* CrMoF7 (C2/c): ML-r²SCAN+U shifted to the HSE06 gap coefficient of direct absorption for 589 nm light 0 per μm
* TaNi2(110)/Cu2CdSiTe4(110) contact: ML-r²SCAN+rVV10 with HSE06 band edges (remark: this method failed a lab check) Schottky barrier height for holes 0.5 eV
* Y2H4S (R-3m): ML-r2SCAN electron effective mass along c 0.8 m0
* CrTa3 (R-3m): ML-r2SCAN abs. cross section per particle volume (small sphere in water, 700–1350 nm) 4.2 μm²/μm³